| formula | space group | theory | remark | highest Γ-point phonon frequency [cm^-1] |
|---|---|---|---|---|
| Nb2V4O9 | P-1 | ML-r²SCANh | without LO-TO splitting | 691 |
| CaNdO8SnYb | P2_1/m | ML-r²SCAN | without LO-TO splitting | 861 |
| As4Na6NiW | I222 | ML-r²SCAN | without LO-TO splitting | 308 |
| F6K2LuNa | P2_1/c | ML-HSE06 | without LO-TO splitting | 497 |
| Ag3Cs2P3RbS9 | C2/c | ML-r²SCAN+rVV10 | without LO-TO splitting | 610 |
| AgAl2PO6 | C2/c | ML-r²SCAN+rVV10 | without LO-TO splitting | 1131 |
| CdNiP2O7 | P-1 | ML-r²SCAN+U | without LO-TO splitting | 1189 |
| As3PtH4 | Cmcm | ML-r²SCAN | without LO-TO splitting | 2286 |
| RbNi(CN)2Cl | I4/mmm | ML-r²SCAN | without LO-TO splitting | 2263 |
| GeO16Si6Ti | P-1 | ML-r²SCAN | without LO-TO splitting | 1194 |
| xenotime-type AsDyO4 | - | ML-r²SCANh | without LO-TO splitting | 913 |
| ZnHfTeO6 | P-31c | ML-r²SCAN | without LO-TO splitting | 715 |
| Mo2Na4O5 | P2/m | ML-r²SCAN+U | without LO-TO splitting | 651 |
| Zr15TaO32 | P1 | ML-r²SCAN | without LO-TO splitting | 762 |
| Ge3TeS2 | P3m1 | ML-r²SCAN+rVV10 | without LO-TO splitting | 264 |
| RbSrSb | P-1 | ML-r²SCAN+rVV10 | without LO-TO splitting | 143 |
| Ga2MgO7Sb2 | R32 | ML-HSE06 | without LO-TO splitting | 894 |
| Hg3Rh6S13Zn | P-3m1 | ML-r²SCAN | without LO-TO splitting | 385 |
| CoF2 | C2/m | ML-r²SCAN+U+rVV10 | without LO-TO splitting | 489 |
| CH3CsN2O | P2_12_12_1 | ML-r²SCAN+rVV10 | without LO-TO splitting | 3539 |
| Au4C3Cd2Ti5 | Pmmm | ML-r²SCAN | without LO-TO splitting | 683 |
| CaLi6Mg2Mn6O18 | C222_1 | ML-r²SCAN | without LO-TO splitting | 745 |
| Li2PtTeO6 | P-31c | ML-r²SCAN | without LO-TO splitting | 689 |
| Ca2F7GaGeK4 | P4/nmm | ML-r²SCAN | without LO-TO splitting | 418 |
| O24P6SbTa3 | R3 | ML-r²SCAN | without LO-TO splitting | 1274 |
| Ca5Nd2Y2O11 | P-1 | ML-r²SCAN | without LO-TO splitting | 577 |
| Cl6FeK3Na | C2/c | ML-r²SCAN+U+rVV10 | without LO-TO splitting | 256 |
| Ho5Se8Zn | F-43m | ML-r²SCAN | without LO-TO splitting | 209 |
| Ba2GeH4C26 | Pnma | ML-r²SCAN | without LO-TO splitting | 2112 |
| Mg30CoVO32 | P4/mmm | ML-r²SCAN+U | without LO-TO splitting | 641 |
| Fe2MoO6V | P2_1/c | ML-r²SCAN+U | without LO-TO splitting | 696 |
| BaO9Si3Sn | R32 | ML-r²SCAN | without LO-TO splitting | 1095 |